Estimates, from a fitted model

For each compound: ML-estimated second-order elastic constant C44 [GPa]; ML-estimated mean atomic volume [Å³]
Mo3Ce7: 20.8 26.7
Te0.5S0.5: 22.1 27.7
Fe0.49Pd0.51: 92 13.61
Ti3Ge2: 90 16.17
La3Os4Sn13: 39.6 23.4
F2: 1.66 15.15
In0.9Sc0.1N: 55 15.22
Hf0.71Fe0.29 [Im-3m, #229]: 42.2 18.76
Ti0.29V0.71: 37.2 14.96
Eu0.99Ca0.01: 15.7 48.4
Pb3MgSb2O9: 54 13.38
Ag0.98Pt0.02: 47.3 16.97
SiSRh: 88 15.42
YbCo5: 63 13.66
TiMnPt2: 117 14.89
oxyapatite (Ca10P6O25): 43.9 12.66